| Formula | Space group | Case | Functional | Remark | Result |
|---|---|---|---|---|---|
| amorphous B0.26C0.74 (3.013 g/cc) | - | - | ML-r²SCAN+rVV10 | a learned potential made the glass | Young's modulus E 616 GPa |
| Ba4Al4SnSe12 | P-421c | (110) surface, from the bulk band edges | ML-DFT-HSE06 | - | ionisation energy 5.73 eV |
| TiFe on GaN(000-1) | - | - | ML-r²SCAN with HSE06 band edges | this method failed a lab check | Schottky barrier to the conduction band 0.75 eV |
| monoclinic calcium hydroxide | No. 8 | point defect Va_{O}^×, O-rich chemical potentials | ML-DFT-r2SCAN | - | E_f 3.74 eV |
| orthorhombic NaAgGeO3 | No. 21 | - | ML-DFT-HSE06 | - | estimated VBM–CBM gap 2.50 eV |
| tetragonal Nb5Fe2Os3Sb5 | No. 119 | - | ML-DFT-r2SCAN | without LO-TO splitting | highest Γ-point phonon frequency 273 cm⁻¹ |
| monoclinic Y2Mg6Ga28Ag11 | No. 12 | - | ML-DFT-r2SCAN | - | bulk modulus B 74 GPa |
| amorphous silicon boron zirconium oxynitride (B/(Si+B+Zr) = 0.26, Zr/(Si+B+Zr) = 0.19, N/(N+O) = 0.1) | - | - | ML-r²SCAN+rVV10 | a learned potential made the glass | density (d) 2.79 g/cm³ |
| Mg8InAl2 | Imm2 | - | ML-DFT-r2SCAN | - | bulk modulus B 45.8 GPa |
| WBi electrode on HfO2 | - | - | ML-DFT-r2SCAN | a learned potential made the glass; this method failed a lab check | EWF 4.25 eV |
| CuZn(110) on BaSO4(001) (baryte structure) | - | - | ML-r²SCAN+rVV10 with HSE06 band edges | - | Schottky barrier to the conduction band 4.19 eV |
| orthorhombic Mg2VN3 | No. 36 | point defect Si_{V} | ML-r²SCAN with HSE06 band edges | further charges may be stable | (0/-1) thermodynamic transition level above the valence band edge 0.81 eV |
| orthorhombic NaIn2AgB6S13 | No. 74 | - | ML-DFT-r2SCAN | - | effective mass of holes 3.3 m_0 |
| interface between Ag(001) and spinel-type ZnAl2O4(001) | - | - | ML-r²SCAN+rVV10 with HSE06 band edges | - | Schottky barrier to the conduction band 2.33 eV |
| crystalline Hf3WC4 electrode on ZrO2, with 2 interfacial O atoms per nm² | - | - | ML-DFT-r2SCAN | a learned potential made the glass; this method failed a lab check | EWF 4.46 eV |
| Ta dissolved in Ni at 550 K | - | - | ML-DFT-r2SCAN | - | GB segregation free energy -0.51 eV |